Estimates for ideal, clean interfaces

Fm-3m Au(110) on R-3m Ca2PI(10-14) by ML-r2SCAN+rVV10 (remark: this method failed a lab check: work of separation) -> separation work 1.47 J m-2
Nb(110) (Im-3m) covered by HfH2(101) (I4/mmm) by ML-r2SCAN+rVV10 -> separation work 3.43 J m-2
Pb(111)/scheelite-structured LiYF4(101) stack by ML-r2SCAN+rVV10 (remark: this method failed a lab check: a work of adhesion's change between two substrates) -> ideal work of separation (W_sep) 0.29 J m-2
Fm-3m CaO(100) on P-3m1 MgAl2C2(0001) by ML-r2SCAN+rVV10 -> separation work 0.79 J m-2
CaAgAs(10-10) (P-62m) covered by Bi2GeTe4(0001) (R-3m) by ML-r2SCAN+rVV10 -> separation work 0.78 J m-2
FeNi(001) (P4/mmm) covered by HfW2(110) (Fd-3m) by ML-r2SCAN+rVV10 -> separation work 5.13 J m-2
BeSe(100) (F-43m) covered by Nb5Si3(110) (I4/mcm) by ML-r2SCAN+rVV10 (remark: this method failed a lab check: work of separation) -> separation work 2.01 J m-2
BaSnO3(110) (Pm-3m) covered by TiGe2(111) (Fddd) by ML-r2SCAN+rVV10 (remark: this method failed a lab check: work of separation) -> separation work 1.42 J m-2
Nb(110) on CoSi2(110) (fluorite structure) by ML-r2SCAN+rVV10 (remark: this method has passed no lab check, and failed one on pairs that react) -> ideal work of separation (W_sep) 4.21 J m-2
P6222 NbGe2(0001) on Pm-3m YbHg(100) by ML-r2SCAN+rVV10 -> separation work 2.43 J m-2
Cu(111) (Fm-3m) covered by NbGe2(10-10) (P6_222) by ML-r2SCAN+rVV10 -> separation work 2.57 J m-2
LaCuOSe(102) (P4/nmm) covered by Pd3Sn(100) (Pm-3m) by ML-r2SCAN+rVV10 (remark: this method failed a lab check: work of separation) -> separation work 1.7 J m-2
Rh(111) (Fm-3m) covered by YbSi2(11-20) (P6/mmm) by ML-r2SCAN+rVV10 -> separation work 3.97 J m-2
Ca3V2O8(11-2) (C2/m) covered by FeAs2(010) (Pnnm) by ML-r2SCAN+rVV10 -> separation work 0.48 J m-2
RuAl2(111) (Fddd) covered by PtS(110) (P4_2/mmc) by ML-r2SCAN+rVV10 -> separation work 2.61 J m-2
R3m NiS(11-20) on P42/mnm TaO2(101) by ML-r2SCAN+rVV10 -> separation work 1.64 J m-2